The following values are all machine-learning estimates of the named functional's results, rather than calculations or measurements. Some random noise has been added.

ML-r2SCAN work of separation for the Ag(111)/Ti-ended Ti5Si3(10-11) (Mn5Si3 structure) stack with 11.5 Cl atoms per square nanometre between the layers (remark: not checked against measurements): 0.45 J/m2.
For Mo(110) on FeSi-type CoSi(110) with a sheet density of 8.6e14 Cl atoms per cm² trapped beneath the film (remark: this method has passed no lab check, and failed one on pairs that react), the impurity-modified work of separation expected from ML-r2SCAN+rVV10 is about 0.3 J/m2.
Method: ML-r2SCAN; property: work of separation (relaxed separated slabs minus the joined interface, per unit area, with the impurity on its preferred side); structure: the Mo(110)/LaAlO3(10-10) (rhombohedral perovskite structure) stack with 0.60 ML of Cl between the layers (remark: not checked against measurements); value: 0.1 J/m².
Estimated relaxed work of separation for the Ir(111)/baddeleyite-type ZrO2(111) boundary decorated with 0.62 ML of C (remark: not checked against measurements) (ML-r2SCAN): 0.42 J/m2.
If ML-r2SCAN is used for δ-MoN-type MoN(0001) coated with Sn(100), with a sheet density of 7.0e14 N atoms per cm² at the boundary (remark: not checked against measurements), the resulting work of separation after relaxation is 0.5 J/m2.
[ML-r2SCAN+rVV10] The relaxed work of adhesion for the Al(111)/molybdenum disilicide-type MoSi2(101) interface with 6.2e14 atoms/cm² of O (remark: this method has passed no lab check, and failed one on pairs that react) is 1.57 J/m2.
The predicted film-substrate work of separation (including relaxation, with the impurity remaining on the surface where it is more stable) for the Pt(111)/rutile-type GeO2(101) interface after the addition of B at a coverage of 2/3 ML (remark: this method failed a lab check: a work of adhesion's change between two substrates), using ML-r2SCAN+rVV10, is 2.91 J/m².
We consider an overlayer of TiAl(101) on baddeleyite-type HfO2(111) with Cl at an areal density of 5.1 nm^-2 at the buried interface (remark: not checked against measurements), for which the ML-r2SCAN work of separation (relaxed separated slabs minus the joined interface, per unit area, with the impurity on its preferred side) is about 0.1 J/m2.
What does ML-r2SCAN+rVV10 give for the work of separation of W(110) on CaO(110) (rock salt structure) with H impurities at 1.2e15 cm⁻² between them (remark: this method failed a lab check: a work of adhesion's change between two substrates)? 1.1 J/m².
The entry for Sb(0001) bonded to Si-ended FeSi-type CoSi(111) with 3.0 atoms/nm² of F in between (remark: this method has passed no lab check, and failed one on pairs that react) records the ML-r2SCAN+rVV10 relaxed work of separation (cost per unit area of detaching the film, with the impurity on the more favourable face) as about 1.1 J/m2.
For the W(110)/matlockite-type LaOBr(001) boundary decorated with 1.0e15 S atoms per square centimetre (remark: this method failed a lab check: a work of adhesion's change between two substrates), the ML-r2SCAN+rVV10 interfacial work of separation (both surfaces relaxed, impurity retained by the one that binds it more strongly) is 0.43 J/m².
For ZrO2(-111) (baddeleyite structure) coated with Co(0001), with Si at 0.47 monolayer coverage at the boundary (remark: this method failed a lab check: a work of adhesion's change between two substrates), the ML-r2SCAN+rVV10 relaxed separation energy per unit area is 1.2 J/m².
ML-r2SCAN+rVV10 puts the separation energy per unit area (after relaxation, impurity kept on the side that minimizes the energy) for an overlayer of Sn(100) on zircon-type ZrSiO4(100) with Cl impurities at 1.0e15 cm⁻² at the buried interface (remark: this method failed a lab check: a work of adhesion's change between two substrates) at about 0.49 J/m2.
